Gd7YO12 [I2_12_12_1] by ML-r²SCAN -> max. longitudinal piezo coefficient e 0.02 C/m²
Ra2CuSi2O7 [C2/c] by ML-r²SCAN -> spacing between the uppermost valence band and the next one of like spin 0.052 eV
Ba5Zr4S13 [C2/m] by ML-r2SCAN + spin-orbit coupling -> hole-band spin splitting 0.00 meV
NaSr2LaSe4 [P2/m] by ML-HSE06 -> predicted direct gap E_g,dir with spin-orbit coupling included 2.29 eV